A machine-learned model estimated all of the following values to approximate the stated functional; they are not calculations or measurements. Some random noise has been added.

Entry for substitutional Be on the Ge site sitting between the ErAs film and the Ge(110) surface (remark: an idealized interface): surrogate r²SCAN segregation energy (energy change on moving the dopant from inside the semiconductor to its most stable interface site) = about -1.6 eV.
Note that the surrogate r²SCAN interfacial segregation energy (energy at the preferred interface site, taking the semiconductor interior as zero) for substitutional Al at the Si$_3$Ge(001) face beneath a layer of amorphous Y$_2$Zr$_2$O$_7$ (remark: an idealized interface; a learned potential made the glass) is -1.2 eV.
Surrogate r²SCAN predicts the best-site segregation energy for an interstitial Zr atom at the boundary between Si(001) and a film of HfGe (remark: an idealized interface) to be -3.97 eV.
The surrogate r²SCAN value of the dopant segregation energy (best interface site relative to the semiconductor interior, negative if the interface is preferred) for the Sc_i defect sitting between the Na film and the Ge(110) surface (remark: an idealized interface) is -2.3 eV.
Here the energy of segregation (dopant at the optimal interface site minus dopant in the semiconductor) for the HfSi$_2$/Ge(110) interface with C at a site normally held by Ge (remark: an idealized interface) is given by surrogate r²SCAN as -1.4 eV.
In this work, the minimum segregation energy (interface minus semiconductor interior, at the most favourable site) for P occupying one Si site in the interfacial region of CaAl$_2$/Si(001) (remark: an idealized interface) at the surrogate r²SCAN level is -1.4 eV.
With the surrogate r²SCAN functional, the segregation energy (negative when the best interface site is more stable than a site inside the semiconductor) for YPb$_3$ on Ge(001) with B occupying one Ge site at the interface (remark: an idealized interface) works out to about -1.13 eV.
When an interface between TiPdGe (relaxed from COD 8102974) and Si(001) containing an extra Pd atom between lattice sites (remark: an idealized interface) is treated with surrogate r²SCAN, the segregation energy (negative when the best interface site is more stable than a site inside the semiconductor) is about -1.6 eV.
For substitutional Be at the Sc/Ge(001) interface (remark: an idealized interface), the surrogate r²SCAN segregation energy per dopant atom is about -1.4 eV.
Estimated dopant segregation energy (positive if the dopant prefers the semiconductor interior to every interface site) for one Ag atom in an interstitial position at the junction of amorphous AlLaO$_3$ and Ge(001) (remark: an idealized interface; a learned potential made the glass) (surrogate r²SCAN): -1.5 eV.
With exchange and correlation described by surrogate r²SCAN, the segregation energy (final minus initial energy as the dopant leaves the semiconductor interior for the best interface site) for the Sn-on-Si substitution at the interface of Si(001) with an overlayer of amorphous AlN$_{0.14}$O$_{1.29}$ (remark: an idealized interface; a learned potential made the glass) is 0.1 eV.
Turning to an interface between Zr$_5$Si$_3$ (Mn5Si3 type) and Si(111) containing an extra C atom between lattice sites (remark: an idealized interface), the surrogate r²SCAN bulk-to-interface segregation energy amounts to -2.6 eV.
